ML estimates for real and hypothetical materials (not first-principles results).

ML-r²SCAN with hybrid band edges run on amorphous Nd₀.₆Sc₀.₄O₁.₂₉N₀.₁₄ on single-layer MoS₂ (remark: a learned potential made the glass; this method failed a lab check; 4f levels left out) finished: electron injection barrier = 3.10 eV
ML-r²SCAN with hybrid band edges run on amorphous B₀.₈Si₀.₂O₁.₆ on 4H-SiC (remark: a learned potential made the glass; this method failed a lab check) finished: electron injection barrier = 3.73 eV
ML-r²SCAN with hybrid band edges run on amorphous Al₀.₇B₀.₃O₀.₉₁N₀.₃₉ on 4H-SiC (remark: a learned potential made the glass; this method failed a lab check) finished: electron injection barrier = 1.29 eV
ML-r²SCAN with hybrid band edges run on amorphous Zr₀.₃Ti₀.₇O₂ on GaN (remark: a learned potential made the glass; this method failed a lab check) finished: electron injection barrier = 0.72 eV
ML-r²SCAN with hybrid band edges run on amorphous Pr0.7Sc0.3O1.5 on GaN (remark: a learned potential made the glass; this method failed a lab check; 4f levels left out) finished: electron injection barrier = 1.56 eV
ML-r²SCAN with hybrid band edges run on amorphous Sc0.7Nd0.3O1.5 on GaN (remark: a learned potential made the glass; this method failed a lab check; 4f levels left out) finished: electron injection barrier = 1.63 eV
ML-r²SCAN with hybrid band edges run on amorphous TiN₁.₀₄O₀.₄₄ on Ga₂AsP (remark: a learned potential made the glass; this method failed a lab check) finished: electron injection barrier = -0.19 eV
ML-r²SCAN with hybrid band edges run on amorphous Ga₀.₈Sc₀.₂O₁.₀₉N₀.₂₇ on SiGe (remark: a learned potential made the glass; this method failed a lab check) finished: electron injection barrier = 0.19 eV
ML-r²SCAN with hybrid band edges run on amorphous Be₀.₆Ge₀.₄O₁.₂N₀.₁₃ on 4H-SiC (remark: a learned potential made the glass; this method failed a lab check) finished: electron injection barrier = 0.50 eV
ML-r²SCAN with hybrid band edges run on amorphous Ba₀.₂Mg₀.₈O on InGaAs₂ (remark: a learned potential made the glass; this method failed a lab check) finished: electron injection barrier = 2.39 eV
ML-r²SCAN with hybrid band edges run on amorphous Ho₀.₇Al₀.₃O₁.₅ on single-layer MoS₂ (remark: a learned potential made the glass; this method failed a lab check; 4f levels left out) finished: electron injection barrier = 3.30 eV
ML-r²SCAN with hybrid band edges run on amorphous Hf₀.₇Ca₀.₃S₁.₇ on GaN (remark: a learned potential made the glass; this method failed a lab check) finished: electron injection barrier = 1.08 eV
ML-r²SCAN with hybrid band edges run on amorphous Ge0.5Si0.5O1.22N0.52 on GaN (remark: a learned potential made the glass; this method failed a lab check) finished: electron injection barrier = 1.84 eV
ML-r²SCAN with hybrid band edges run on amorphous Ti₀.₉Ba₀.₁O₁.₉ on 4H-SiC (remark: a learned potential made the glass; this method failed a lab check) finished: electron injection barrier = -0.35 eV
ML-r²SCAN with hybrid band edges run on amorphous Ga0.8Si0.2O1.6 on GaN (remark: a learned potential made the glass; this method failed a lab check) finished: electron injection barrier = 1.03 eV
ML-r²SCAN with hybrid band edges run on amorphous Si₀.₇Pr₀.₃O₁.₈₅ on 4H-SiC (remark: a learned potential made the glass; this method failed a lab check; 4f levels left out) finished: electron injection barrier = 2.14 eV